Neural-network predictions for possibly hypothetical materials:

tetragonal TiAl(110)/cubic InP(110) interface
functional: ML-r2SCAN+rVV10 with HSE06 band edges
remark: this method failed a lab check
n-SBH: 0.29 eV

Fm-3m Au(100) on R3c BiAlO3(11-20)
functional: ML-r2SCAN+rVV10 with HSE06 band edges
remark: this method failed a lab check
n-SBH: 1.18 eV

I4/mcm CuAl2(101) on P42/mnm SnO2(100)
functional: ML-r2SCAN+rVV10 with HSE06 band edges
remark: this method failed a lab check
n-SBH: -0.53 eV

trigonal Sc2C(0001)/monoclinic Ba2TiO4(10-1) interface
functional: ML-r2SCAN+rVV10 with HSE06 band edges
remark: this method failed a lab check
n-SBH: 1.01 eV

face-centered cubic Pt(111)/monoclinic Ba2Bi2O5(011) interface
functional: ML-r2SCAN+rVV10 with HSE06 band edges
remark: this method failed a lab check
n-SBH: 1.52 eV

orthorhombic MoP2(111)/tetragonal Cu2CdSiTe4(110) interface
functional: ML-r2SCAN+rVV10 with HSE06 band edges
remark: this method failed a lab check
n-SBH: 0.64 eV

3C-Ag(111)/hexagonal AlN(11-20) interface, fit 3
functional: ML-r2SCAN+rVV10 with HSE06 band edges
remark: this method failed a lab check
n-SBH: 2.84 eV

body-centered cubic Mo(100)/rhombohedral InGaZnO4(11-20) interface
functional: ML-r2SCAN+rVV10 with HSE06 band edges
remark: this method failed a lab check
n-SBH: -0.06 eV

monoclinic Nb2Se(100)/hexagonal BN(0001) interface
functional: ML-r2SCAN+rVV10 with HSE06 band edges
remark: this method failed a lab check
n-SBH: 2.39 eV

hexagonal TaB2(0001)/rhombohedral IrF3(01-12) interface
functional: ML-r2SCAN+rVV10 with HSE06 band edges
remark: this method failed a lab check
n-SBH: 2.45 eV

P-6m2 TaN(10-11) on F-43m ScPdSb(110)
functional: ML-r2SCAN+rVV10 with HSE06 band edges
remark: this method failed a lab check
n-SBH: 0.46 eV

rhombohedral Sb(0001)/cubic SrTiO3(100) interface
functional: ML-r2SCAN+rVV10 with HSE06 band edges
remark: this method failed a lab check
n-SBH: 0.88 eV

CsCl-type HoRh(111)/cubic C(111) interface
functional: ML-r2SCAN+rVV10 with HSE06 band edges
remark: this method failed a lab check; 4f levels left out
n-SBH: 4.16 eV

Fm-3m Al(110) on Fm-3m NdN(100)
functional: ML-r2SCAN+rVV10 with HSE06 band edges
remark: this method failed a lab check; 4f levels left out
n-SBH: -0.50 eV

trigonal ZrTe2(0001)/high-temperature BaGeO3(001) interface
functional: ML-r2SCAN+rVV10 with HSE06 band edges
remark: this method failed a lab check
n-SBH: 3.53 eV

orthorhombic Ru2Si(001)/tetragonal NbO2(100) interface
functional: ML-r2SCAN+rVV10 with HSE06 band edges
remark: this method failed a lab check
n-SBH: 0.51 eV

cubic LaMg(111)/tetragonal BaHfN2(001) interface, fit 2
functional: ML-r2SCAN+rVV10 with HSE06 band edges
remark: this method failed a lab check
n-SBH: 0.14 eV

hexagonal AlB2(0001)/tetragonal Cu2ZnSiTe4(001) interface
functional: ML-r2SCAN+rVV10 with HSE06 band edges
remark: this method failed a lab check
n-SBH: 0.62 eV

face-centered cubic Au(111)/tetragonal TeO2(100) interface
functional: ML-r2SCAN+rVV10 with HSE06 band edges
remark: this method failed a lab check
n-SBH: 2.08 eV

bcc Cr(110)/rhombohedral MoS2(0001) interface
functional: ML-r2SCAN+rVV10 with HSE06 band edges
remark: this method failed a lab check
n-SBH: 0.65 eV

hexagonal Pt2Ge(10-10)/cubic CuI(110) interface
functional: ML-r2SCAN+rVV10 with HSE06 band edges
remark: this method failed a lab check
n-SBH: 1.88 eV

P63/mmc Ti2InN(0001) on Fm-3m Li3Sb(111)
functional: ML-r2SCAN+rVV10 with HSE06 band edges
remark: this method failed a lab check
n-SBH: 0.06 eV

face-centered cubic Au(111)/monoclinic Bi2Se3O10(100) interface, fit 3
functional: ML-r2SCAN+rVV10 with HSE06 band edges
remark: this method failed a lab check
n-SBH: 1.09 eV

hexagonal Tm(0001)/trigonal MgAl2C2(0001) interface
functional: ML-r2SCAN+rVV10 with HSE06 band edges
remark: this method failed a lab check; 4f levels left out
n-SBH: 1.27 eV

hexagonal Ti2AlC(0001)/rhombohedral Bi2Te3(0001) interface
functional: ML-r2SCAN+rVV10 with HSE06 band edges
remark: this method failed a lab check
n-SBH: -0.70 eV

D8m W5Si3(110)/trigonal BaMg2As2(0001) interface
functional: ML-r2SCAN+rVV10 with HSE06 band edges
remark: this method failed a lab check
n-SBH: 0.38 eV

CrB-type TaB(010)/cubic GaN(111)A interface
functional: ML-r2SCAN+rVV10 with HSE06 band edges
remark: this method failed a lab check
n-SBH: 0.97 eV

cubic TiC(100)/tetragonal SnO(001) interface
functional: ML-r2SCAN+rVV10 with HSE06 band edges
remark: this method failed a lab check
n-SBH: -0.20 eV

Pm-3m LaPb3(111) on R-3m LaCuO2(11-20)
functional: ML-r2SCAN+rVV10 with HSE06 band edges
remark: this method failed a lab check
n-SBH: 1.07 eV

D019 Ti3Al(0001)/tetragonal BaSrTi2O6(110) [perovskite (100)] interface
functional: ML-r2SCAN+rVV10 with HSE06 band edges
remark: this method failed a lab check
n-SBH: 0.11 eV

rhombohedral As(0001)/orthorhombic InI(010) interface
functional: ML-r2SCAN+rVV10 with HSE06 band edges
remark: this method failed a lab check
n-SBH: 1.01 eV

tetragonal CuAu(101)/tetragonal ZnF2(100) interface
functional: ML-r2SCAN+rVV10 with HSE06 band edges
remark: this method failed a lab check
n-SBH: 1.64 eV